A fitted model's guesses (not simulated directly).

When hexagonal titanium niobium boride (Ti2NbB6) (P6/mmm, no. 191) is calculated with ML-DFT-PBEsol, the electron-phonon resistivity at 300 K is 6.2 micro-ohm cm. We ran ML-HSE06 with spin–orbit coupling on Al0.6875Ga0.3125P/Al0.5625Ga0.4375As on Si(001) (remark: this method failed a lab check) and found that its conduction-band edge of Al0.5625Ga0.4375As above that of Al0.6875Ga0.3125P is 0.30 eV. When orthorhombic BaI2 (100)/zinc-blende BN (100) is calculated with ML-r2SCAN+rVV10 with HSE06 band edges, the valence-band edge of BaI2 above that of BN is 0.29 eV. When amorphous Ni84W12B4 alloy is calculated with ML-DFT-r2SCAN (remark: a learned potential made the glass), the energy of formation ΔE_f is 0.10 eV atom⁻¹. When Rh(111) on NaTaO3(010) (orthorhombic perovskite structure) is calculated with ML-r2SCAN+rVV10 (remark: this method failed a lab check), the separation work is 0.75 J/m^2. We ran ML-DFT-r2SCAN on cubic iridium aluminum germanide (IrAlGe) (F-43m, no. 216) and found that its electron-phonon resistivity at 300 K is 18.6 micro-ohm cm. When monoclinic cesium scandium fluoride (CsSc6F19) (Cm, no. 8) is calculated with ML-DFT-r2SCAN, the bulk elastic modulus is 66 GPa. When RhGe deposited on c-BN (001) is calculated with ML-DFT-r2SCAN, the interfacial energy γ is 4.67 J/m^2. When monoclinic LiTlHVO3 (C2, no. 5) is calculated with ML-G0W0 with spin-orbit coupling, the predicted VBM–CBM gap is 4.59 eV. When triclinic C8H17ClF2Ag3O2As (P-1, no. 2) is calculated with ML-r2SCAN+rVV10, the effective hole mass is 5.1 m0. When crystalline Ir3Cu/a-ZrO2, interfacial oxygen 2 nm⁻² is calculated with ML-DFT-r2SCAN (remark: a learned potential made the glass; this method failed a lab check), the effective gate work function φ_m,eff is 5.13 eV. When R-3c Ti2O3(0001) on Fd-3m Si(111) is calculated with ML-r2SCAN+rVV10 with HSE06 band edges (remark: this method failed a lab check), the Schottky barrier Φ_n is 0.55 eV. When monoclinic Cs3Ra2SiRh2O10 (Cm, no. 8) is calculated with ML-DFT-r2SCAN, the effective hole mass is 11.3 m0. When the (100) tetragonal intermetallic KTlAgAu2 surface (P-4m2, no. 115) is calculated with ML-DFT-r2SCAN, the workfunction is 3.40 eV. We ran ML-DFT-r2SCAN on orthorhombic intermetallic TlGa6Al (Amm2, no. 38) and found that its predicted VBM–CBM gap is 0.00 eV. We ran ML-DFT-r2SCAN on Ru3Sr/a-ZrO2 (remark: a learned potential made the glass) and found that its unrelaxed W_ad is 2.42 J/m^2. When a Cu-site vacancy in rhombohedral copper aluminum sulfide (CuAlS3) (R-3, no. 148) is calculated with ML-DFT-HSE06 (remark: further charges may be stable), the (−1/0) thermodynamic transition level above the valence band edge is 0.31 eV. When cubic GeMn7 (Im-3m, no. 229) is calculated with ML-DFT-r2SCAN, the bulk elastic modulus is 79 GPa. We ran ML-r2SCAN+rVV10 on a film of TiN (001) on Sr-terminated SrVO3 (001) (cubic perovskite structure) (remark: this method failed a lab check) and found that its separation work is 0.86 J/m^2. When cubic SnTe (100)/tetragonal SnF4 (001) is calculated with ML-r2SCAN+rVV10 with HSE06 band edges, the valence-band edge of SnTe above that of SnF4 is 5.60 eV. When orthorhombic intermetallic Sr4AlSn8 (Pmm2, no. 25) is calculated with ML-DFT-r2SCAN, the ħω_p is 3.85 eV. We ran ML-DFT-r2SCAN on Si in dilute solid solution in bcc V and found that its solution enthalpy referenced to the pure solute element is -1.56 eV. When tetragonal niobium molybdenum boride (NbMoB2) (P4/m, no. 83) is calculated with ML-DFT-r2SCAN, the bulk elastic modulus is 295 GPa. We ran ML-r2SCAN+rVV10 on tetragonal Na2(NH3)4TeO4 (P-421c, no. 114) (remark: without LO-TO splitting) and found that its highest Γ-point phonon frequency is 3774 cm-1. We ran ML-r2SCAN+rVV10 with HSE06 band edges on cation-ordered rock-salt Li3NbO4 (110)/orthorhombic SiSe2 (010) and found that its valence-band edge of Li3NbO4 above that of SiSe2 is -0.81 eV. When orthorhombic lutetium fluoride (LuF3) (Pca21, no. 29) is calculated with ML-DFT-r2SCAN, the shear modulus is 55 GPa. When orthorhombic NbB (010) on top of orthorhombic Ba3P4 (100) is calculated with ML-r2SCAN+rVV10 with HSE06 band edges (remark: this method failed a lab check), the Schottky barrier Φ_n is 0.33 eV. When a-S35Ga65 is calculated with an ML model of a learned potential, the ρ_mass is 4.08 g/cm3. When a neutral O-site vacancy in monoclinic CsEuP4O12 (P21/c, no. 14) (O-rich regime) is calculated with ML-DFT-r2SCAN, the formation energy is 2.67 eV. We ran ML-DFT-r2SCAN on SrTiGeS5 (Cm) and found that its predicted VBM–CBM gap is 0.73 eV. When tetragonal intermetallic Cu5Sc4Ga4 (I4/m, no. 87) is calculated with ML-DFT-r2SCAN, the formation energy is -0.44 eV atom⁻¹. When rhombohedral intermetallic Y2Cu3Ni (R-3m, no. 166) is calculated with ML-DFT-r2SCAN, the bulk elastic modulus is 103 GPa.